Surrogate-model predictions

We ran ML-estimated r2SCAN+rVV10 on orthorhombic AuSn<sub>4</sub>(010) on top of cubic Co<sub>2</sub>FeAl(100) and found that its work of separation is 3.4 J/m².